Surrogate-model predictions

At the ML-predicted r2SCAN+rVV10 level, P63/mmc Co(0001) on P63/mmc ScTe(10-11) shows a work of separation of 2.74 J/m^2.

According to ML-predicted r2SCAN+rVV10, the interface between Zn(0001) and Mo-ended Mo$_3$Si(001) (remark: this method has passed no lab check, and failed one on pairs that react) has a work of separation of 2.98 J/m^2.

At the ML-predicted r2SCAN+rVV10 level, the trigonal IrGe$_4$(0001)/hcp Er(0001) interface shows a work of separation of 3.69 J/m^2.

According to ML-predicted r2SCAN+rVV10, the L10 MnPt(101)/rhombohedral HgIn(10$\bar{1}$4) interface has a work of separation of 2 J/m^2.